According to ML-r²SCAN+rVV10, Al4Ga2Pb3Br24 in Cc, No. 9 has a CBM effective mass of 4.5 m0.
According to ML-r²SCAN+rVV10, amorphous Ga53La43Sc4 oxide (remark: a learned potential made the glass) has a material density of 5.64 g/cm^3.